Estimates, from a fitted model

For each compound: ML-estimated highest phonon frequency [cm⁻¹]; ML-estimated total thermal conductivity [W m⁻¹ K⁻¹]
CaCu7H3O17P3 = 2540 2.31
Bi1 Br1 Li5 N1 O6 = 1191 0.99
Ga1 O4 V1 (#141) = 961 4.33
K1 O12 Sb3 Se2 = 901 2.54
La2 Mn2 O7 = 687 3.43
Sr$_{0.9}$Pb$_{0.1}$S = 243 2.20
Al2 Ru1 S6 Tl2 = 523 0.95
Rb$_{2}$PbF$_{6}$ (rubidium hexafluoroplumbate) = 515 1.49